Surrogate-model predictions

zinc-blende SiC, complex formed by Al on the Si site and Fe on the C site
functional: surrogate HSE06
remark: shallow levels aren't counted
(0/1+) defect level above the top of the valence band: 1.32 eV

monoclinic HfO2 (P21/c), Nb on Hf's site next to interstitial Fe
functional: ML-HSE06
remark: shallow levels aren't counted
(1−/0) defect level above the top of the valence band: 4.45 eV

monoclinic ZrO2 (P2_1/c, #14), complex formed by P on the O site and Te on the O site
functional: ML-HSE06
remark: shallow levels aren't counted
(7+/8+) defect level above the top of the valence band: 0.24 eV

GaN, complex formed by Y on the Ga site and a Ga vacancy
functional: ML-predicted HSE06
remark: shallow levels aren't counted
(3−/2−) defect level above the top of the valence band: 2.21 eV

AlN, complex formed by Mg on the Al site and Mn on the Al site
functional: surrogate HSE06
remark: shallow levels aren't counted
(1−/0) defect level above the top of the valence band: 1.84 eV

zircon-type ZrSiO4, complex formed by Ge on the Zr site and S on the O site
functional: ML-predicted HSE06
remark: shallow levels aren't counted
(2−/0) defect level above the top of the valence band: 4.81 eV

α-quartz SiO2 (P3_221, #154), complex formed by Ca on the Si site and F on the O site
functional: ML-estimated HSE06
remark: shallow levels aren't counted
(0/1+) defect level above the top of the valence band: 1.38 eV

beta-Si3N4, complex formed by Nb on the Si site and a Si-on-N antisite
functional: surrogate HSE06
remark: shallow levels aren't counted
(2−/1−) defect level above the top of the valence band: 4.68 eV

β-Ga2O3 (C2/m), Al on Ga's site next to P on O's site
functional: ML-predicted HSE06
remark: shallow levels aren't counted
(5+/6+) defect level above the top of the valence band: 0.29 eV